These calculated values have been blurred a little, so none is exact

1. zinc-blende AlAs [F-43m], magnesium diffusing interstitially, q=+2: approximate r2SCAN 3D migration barrier 1.2 eV
2. 4H-SiC [P63mc], diffusion of silicon-site nitrogen via silicon vacancies, q=-2, unpaired electrons: 1: approximate HSE06 migration barrier in the (0 0 1) plane 6.32 eV
3. monoclinic HfO2 [P21/c], bromine diffusing interstitially, q=-1: approximate r2SCAN (remark: The r2SCAN search in 240 sites also met a path whose top is at only about 1.2 eV) migration barrier in the (1 0 0) plane 1.9 eV
4. ordered crystalline InGaZnO4 [P2/m], boron diffusing interstitially, q=+3: approximate r2SCAN E_m along [0 1 0] 1.72 eV
5. α-quartz SiO2 [P3221], hydrogen diffusing interstitially, q=-1: approximate r2SCAN E_m along [0 0 1] 0.3 eV
6. zircon-type HfSiO4 [I41/amd], fluorine diffusing interstitially, q=-1: approximate HSE06 E_m along [0 0 1] 0.19 eV
7. bixbyite Sc2O3 [Ia-3], argon diffusing interstitially, q=0: approximate r2SCAN 3D migration barrier 2.34 eV
8. fcc Cu [Fm-3m], diffusion of copper-site manganese via copper vacancies: approximate r2SCAN 3D migration barrier 0.6 eV
9. zinc-blende ZnTe [F-43m], diffusion of zinc-site gallium via zinc vacancies, q=-1: approximate r2SCAN 3D migration barrier 2.1 eV
10. WC-type TaN [P-6m2], diffusion of tantalum-site nickel via tantalum vacancies: approximate r2SCAN migration barrier in the (0 0 1) plane 2.83 eV
11. zinc-blende ZnSe [F-43m], diffusion of zinc-site tin via zinc vacancies, q=0: approximate r2SCAN 3D migration barrier 1.8 eV
12. bixbyite In2O3 [Ia-3], fluorine diffusing interstitially, q=-1: approximate r2SCAN 3D migration barrier 1.52 eV
13. Ga2O3 [C2/m], F migration by the interstitial mechanism, β-phase, charge +1: approximate HSE06 (remark: The lowest form's or the saddle's largest moves, in the smaller cell and then in HSE06, add up to over 0.8 Å, so HSE06's value is less sure; At the highest saddle the closed shell isn't the lowest electronic state) E_m along [0 1 0] 2.28 eV
14. diamond-cubic C [Fd-3m], arsenic diffusing interstitially, q=-1: approximate HSE06 (remark: The program warned of excitonic_instability at the lowest form or on the highest hop, so an electronic state may not be the lowest; At the highest saddle the closed shell isn't the lowest electronic state; If the spin changes on the way, to 2 unpaired electrons, the barrier in r2SCAN could be as low as 7.31 eV; If the spin changes on the way, to 2 unpaired electrons, the barrier in HSE06 could be as low as 7.57 eV) 3D migration barrier 7.85 eV
15. GaAs [F-43m], Ru migration by the interstitial mechanism, zinc-blende, charge 0, unpaired electrons: 2: approximate HSE06 (remark: The search reached its limit of time before it had tried every likely hop, so a lower path is likelier than usual) 3D migration barrier 0.57 eV
16. rhombohedral LiTaO3 [R3c], bromine diffusing interstitially, q=-1: approximate r2SCAN (remark: In r2SCAN another form that isn't compact lies up to 0.5 eV below the one that the barrier counts from; The lowest form's or the saddle's largest moves, in the smaller cell and then in HSE06, add up to over 0.8 Å, so HSE06's value is less sure) 3D migration barrier 1.46 eV
17. bulk 2H-WSe2 [P63/mmc], fluorine diffusing interstitially, q=-1: approximate r2SCAN (remark: r2SCAN's barrier changed by -0.10 eV from the smaller supercell to the larger, so it may not be converged in the cell's size) migration barrier in the (0 0 1) plane 1.09 eV
18. Y2O3 [Ia-3], W migration by the interstitial mechanism, bixbyite, charge +2, unpaired electrons: 2: approximate HSE06 3D migration barrier 2.93 eV
19. θ-Al2O3 [C2/m], nitrogen diffusing interstitially, q=-1: approximate r2SCAN E_m along [0 1 0] 0.82 eV
20. tetragonal SrTiO3 [I4/mcm], fluorine diffusing interstitially, q=+1: approximate r2SCAN (remark: r2SCAN's barrier changed by +0.56 eV from the smaller supercell to the larger, so it may not be converged in the cell's size; At the highest saddle the closed shell isn't the lowest electronic state) 3D migration barrier 2.71 eV
21. fcc Ag [Fm-3m], diffusion of silver-site chromium via silver vacancies: approximate r2SCAN 3D migration barrier 0.75 eV
22. rutile GeO2 [P42/mnm], gallium diffusing interstitially, q=+3: approximate HSE06 E_m along [0 0 1] 0.32 eV